Surrogate-model predictions

Pm$\bar{3}$n W(110) on a Fm$\bar{3}$m NaCl(110) substrate
functional: surrogate r2SCAN+rVV10
remark: this method failed a lab check: work of separation
work of separation: 0.7 J m-2

Fm$\bar{3}$m PtIn$_{2}$(110) on a P4$_{2}$/nmc ZrO$_{2}$(100) substrate
functional: surrogate r2SCAN+rVV10
remark: this method failed a lab check: work of separation
work of separation: 0.8 J m-2

Pm$\bar{3}$m SrHg(111) on a P$\bar{3}$m1 PtTe$_{2}$(0001) substrate
functional: surrogate r2SCAN+rVV10
work of separation: 1.2 J m-2

Pnma Ni$_{2}$Si(100) on a Pm$\bar{3}$n Nb$_{3}$Ge(100) substrate
functional: surrogate r2SCAN+rVV10
work of separation: 4.7 J m-2

P2$_{1}$/c Pd$_{7}$Se$_{2}$(10$\bar{1}$) on a P2$_{1}$/m ZrS$_{3}$(001) substrate
functional: surrogate r2SCAN+rVV10
remark: this method failed a lab check: work of separation
work of separation: 0.9 J m-2

I4/mcm TiSb$_{2}$(110) on a Pbcn FeAl$_{3}$Si$_{2}$(100) substrate
functional: surrogate r2SCAN+rVV10
work of separation: 2.2 J m-2

Zr(0001)/OsO$_{2}$(110) (rutile type) stack
functional: surrogate r2SCAN+rVV10
remark: this method has passed no lab check, and failed one on pairs that react
work of separation: 5.5 J m-2

Sr(111) on SiC(10−10) (4H structure)
functional: surrogate r2SCAN+rVV10
remark: this method failed its lab check
work of separation: 2.2 J m-2

Ca(001) on VB(101) (CrB structure)
functional: surrogate r2SCAN+rVV10
remark: this method has passed no lab check, and failed one on pairs that react
work of separation: 2.2 J m-2

P$\bar{3}$m1 HfSe$_{2}$(0001) on a Pnma BaH$_{2}$(100) substrate
functional: surrogate r2SCAN+rVV10
work of separation: 0.4 J m-2

Cmce Ga(111) on a P4/mmm CuAu(001) substrate
functional: surrogate r2SCAN+rVV10
work of separation: 2.7 J m-2

P63/mmc Cr2AlC(0001) on C2/c LiTa3O8(110)
functional: surrogate r2SCAN+rVV10
remark: this method failed a lab check: work of separation
work of separation: 1.9 J m-2

Sr(001) on LaAlO3(11−20) (rhombohedral perovskite structure)
functional: surrogate r2SCAN+rVV10
remark: this method failed a lab check: a work of adhesion's change between two substrates
work of separation: 0.9 J m-2

P6$_{3}$/mmc Nb$_{2}$AlC(10$\bar{1}$0) on a Pm$\bar{3}$m TmIn$_{3}$(100) substrate
functional: surrogate r2SCAN+rVV10
work of separation: 2 J m-2

R$\bar{3}$m As(0001) on a Fm$\bar{3}$m LaBi(100) substrate
functional: surrogate r2SCAN+rVV10
work of separation: 0.6 J m-2

P6$_{3}$/mcm Ta$_{5}$N$_{6}$(0001) on a Pm$\bar{3}$m LaB$_{6}$(111) substrate
functional: surrogate r2SCAN+rVV10
work of separation: 2.2 J m-2

Im$\bar{3}$m Cr(100) on a Pm$\bar{3}$m BaMoO$_{3}$(100) substrate
functional: surrogate r2SCAN+rVV10
work of separation: 4 J m-2

R$\bar{3}$m RbDyO$_{2}$(0001) on an I$\bar{4}$2d MgSiAs$_{2}$(100) substrate
functional: surrogate r2SCAN+rVV10
work of separation: 0.4 J m-2

Im$\bar{3}$m Li(110) on a Pm$\bar{3}$m NbIr$_{3}$(100) substrate
functional: surrogate r2SCAN+rVV10
work of separation: 3.5 J m-2

Pm-3m BaNbO3(100) on C2/m AlNbO4(20-1)
functional: surrogate r2SCAN+rVV10
remark: this method failed a lab check: work of separation
work of separation: 0.8 J m-2

P6/mmm YbSi2(11-20) on P63mc CdS(10-10)
functional: surrogate r2SCAN+rVV10
remark: this method failed a lab check: work of separation
work of separation: 1 J m-2

P6$_{3}$/mmc Ru$_{2}$B$_{3}$(10$\bar{1}$0) on a Fm$\bar{3}$m LaMg$_{3}$(110) substrate
functional: surrogate r2SCAN+rVV10
work of separation: 3.3 J m-2

P6$_{3}$/mcm Nb$_{5}$N$_{6}$(0001) on a Pmmn Cu$_{3}$Al(100) substrate
functional: surrogate r2SCAN+rVV10
work of separation: 2.4 J m-2

I4/mmm TiH$_{2}$(101) on a P6$_{3}$/mmc Ru(10$\bar{1}$0) substrate
functional: surrogate r2SCAN+rVV10
work of separation: 4.3 J m-2